{"formula": "1L-α-In2Se3 (tetrahedral In down)/ZrC(100)", "xc": "ML-r2SCAN+rVV10", "unrelaxed work of separation [J/m²]": 0.4}
{"formula": "1L-WSSe (Se side down)/Cu(111)", "xc": "ML-r2SCAN+rVV10", "unrelaxed work of separation [J/m²]": 0.7}
{"formula": "1L-GaSe/TaS2", "xc": "ML-r2SCAN+rVV10", "unrelaxed work of separation [J/m²]": 0.3}
{"formula": "1L-WSe2/Au(100)", "xc": "ML-r2SCAN+rVV10", "unrelaxed work of separation [J/m²]": 0.7}
{"formula": "1L-WSi2N4/In(001)", "xc": "ML-r2SCAN+rVV10", "unrelaxed work of separation [J/m²]": 0.3}
{"formula": "1L-SnO/W(111)", "xc": "ML-r2SCAN+rVV10", "unrelaxed work of separation [J/m²]": 2.3}
{"formula": "monolayer GaSe on PtTe", "xc": "ML-r2SCAN+rVV10", "unrelaxed work of separation [J/m²]": 0.3}
{"formula": "1L-arsenene/Tl(10-10)", "xc": "ML-r2SCAN+rVV10", "unrelaxed work of separation [J/m²]": 0.4}
{"formula": "monolayer SnSe2 on Pd(110)", "xc": "ML-r2SCAN+rVV10", "unrelaxed work of separation [J/m²]": 2.3}
{"formula": "1L-α-In2Se3 (tetrahedral In down)/Os(10-10)", "xc": "ML-r2SCAN+rVV10", "unrelaxed work of separation [J/m²]": 4.0}
{"formula": "monolayer PbI2 on Pd(111)", "xc": "ML-r2SCAN+rVV10", "unrelaxed work of separation [J/m²]": 1.1}
{"formula": "1L-HfS2/Rh(100)", "xc": "ML-r2SCAN+rVV10", "unrelaxed work of separation [J/m²]": 2.0}